Machine-learning estimates, not calculations

[surrogate HSE06] polar orthorhombic HfO2, Sr in place of one Hf atom beside a Lu_Hf substitution (remark: shallow levels aren't counted): transition level above valence band (-1/-3) = 1.45 eV
[surrogate r2SCAN] α-Al2O3, substitutional Te on the O sublattice diffusing with a O vacancy in charge state 0: activation energy for migration = 4.83 eV